Surrogate-model predictions

With ML-predicted DFT-HSE06, we obtain for a pair made of W at the Be position and F at the O position in wurtzite BeO a binding energy (positive if they attract) (F_O(+1) + W_Be(+3) → F_O–W_Be(+4)) of -2.07 eV.